Approximate values from a learned model for materials that may not exist (not calculations)

Calculations on Rh<sub>2</sub>SeSCl<sub>2</sub> (Cm) with ML-r²SCAN+rVV10 shifted to the HSE06 gap yield a refractive index extrapolated to infinite wavelength of 2.9.
With ML-r²SCAN+rVV10 shifted to the HSE06 gap, we obtain for As12H16N2O5 (P-1) a refractive index extrapolated to infinite wavelength of 2.0.
With ML-r²SCAN shifted to the HSE06 gap, we obtain for Ge<sub>6</sub>PbO<sub>2</sub>F<sub>22</sub> (P6<sub>3</sub>mc) a refractive index extrapolated to infinite wavelength of 1.50.
Calculations on YScCd<sub>6</sub>Ni<sub>3</sub>O<sub>13</sub> (P-1) with ML-r²SCAN shifted to the HSE06 gap yield a refractive index extrapolated to infinite wavelength of 2.5.
With ML-r²SCAN shifted to the HSE06 gap, we obtain for MgIn<sub>2</sub>SiN<sub>4</sub> (I-42m) a refractive index extrapolated to infinite wavelength of 2.2.
With ML-r²SCAN shifted to the HSE06 gap, we obtain for RbIrIO<sub>6</sub> (P312) a refractive index extrapolated to infinite wavelength of 2.1.
Calculations on CsBr (Pm-3m) with ML-r²SCAN+rVV10 shifted to the HSE06 gap yield a refractive index extrapolated to infinite wavelength of 1.7.
Calculations on MnGaAlTe3Se (P1) with ML-r²SCAN+rVV10 shifted to the HSE06 gap yield a refractive index extrapolated to infinite wavelength of 2.7.
With ML-r²SCAN shifted to the HSE06 gap, we obtain for CaY<sub>2</sub>H<sub>8</sub> (C2/m) a refractive index extrapolated to infinite wavelength of 2.3.
With ML-r²SCAN shifted to the HSE06 gap, we obtain for TlBa<sub>4</sub>AsO<sub>8</sub> (Cmmm) a refractive index extrapolated to infinite wavelength of 2.0.
With ML-r²SCAN shifted to the HSE06 gap, we obtain for Ba2GaNbO6 (Cm) a refractive index extrapolated to infinite wavelength of 2.1.
With ML-r²SCAN+rVV10 shifted to the HSE06 gap, we obtain for K2RuCl5F (#107) a refractive index extrapolated to infinite wavelength of 1.8.
Calculations on KInTi<sub>2</sub>O<sub>6</sub> (C2/c) with ML-r²SCAN shifted to the HSE06 gap yield a refractive index extrapolated to infinite wavelength of 1.9.
Calculations on BaLa2CrO5 (Immm) with ML-r²SCAN+U shifted to the HSE06 gap yield a refractive index extrapolated to infinite wavelength of 2.1.
With ML-r²SCAN+U+rVV10 shifted to the HSE06 gap, we obtain for MnSb2F12 (Cmm2) a refractive index extrapolated to infinite wavelength of 1.49.
With ML-r²SCAN shifted to the HSE06 gap, we obtain for CaRa<sub>2</sub>NiH<sub>8</sub> (P-3m1) a refractive index extrapolated to infinite wavelength of 2.1.
With ML-r²SCAN+U shifted to the HSE06 gap, we obtain for PbCo<sub>2</sub>(PO<sub>4</sub>)<sub>2</sub> (P2<sub>1</sub>/c) a refractive index extrapolated to infinite wavelength of 1.8.
With ML-r²SCAN+U shifted to the HSE06 gap, we obtain for Li<sub>2</sub>MnFe(BO<sub>3</sub>)<sub>2</sub> (Cc) a refractive index extrapolated to infinite wavelength of 1.7.
Calculations on Ca<sub>2</sub>La<sub>2</sub>MgTi<sub>3</sub>O<sub>12</sub> (Pm) with ML-r²SCAN shifted to the HSE06 gap yield a refractive index extrapolated to infinite wavelength of 2.2.
Calculations on Ta(TeH)Te (R3m) with ML-r²SCAN+rVV10 shifted to the HSE06 gap yield a refractive index extrapolated to infinite wavelength of 3.5.
Calculations on Sr<sub>3</sub>(SbO<sub>4</sub>)<sub>2</sub> (R-3m) with ML-r²SCAN shifted to the HSE06 gap yield a refractive index extrapolated to infinite wavelength of 1.8.
With ML-r²SCAN shifted to the HSE06 gap, we obtain for Rb<sub>4</sub>Np<sub>3</sub>PuS<sub>8</sub> (R-3m) a refractive index extrapolated to infinite wavelength of 2.4.
Calculations on Rb8OBr3Cl3 (R-3m) with ML-r²SCAN+rVV10 shifted to the HSE06 gap yield a refractive index extrapolated to infinite wavelength of 1.55.
Calculations on Ba<sub>2</sub>Sr<sub>2</sub>SnGe (P4<sub>1</sub>22) with ML-r²SCAN shifted to the HSE06 gap yield a refractive index extrapolated to infinite wavelength of 4.0.